## tetragonal BiFeOSe(100) (P4/nmm)
ML-r²SCAN results
surface energy: 0.5 J/m^2

## cubic NaRb2ScF6(331) (Fm-3m)
ML-r²SCAN results
surface energy: 0.5 J/m^2

## hexagonal Ti2AlC(20-21) (P6_3/mmc)
ML-r²SCAN results
surface energy: 2.2 J/m^2

## Li16Cd8Si7CS32 (Cm), (010) surface
ML-r²SCAN results
surface energy: 0.4 J/m^2

## Sr2MnAlSe5 (P1), (011) surface
ML-r²SCAN results
surface energy: 0.4 J/m^2

## tetragonal Mg5Rh2Pd(001) (I4/mmm)
ML-r²SCAN results
surface energy: 0.9 J/m^2

## monoclinic K2TcI2Br4(001) (C2/m)
ML-r2SCAN+rVV10 results
surface energy: 0.1 J/m^2

## rhombohedral MnFe6Co(11-26) (R-3m)
ML-r²SCAN results
surface energy: 2.5 J/m^2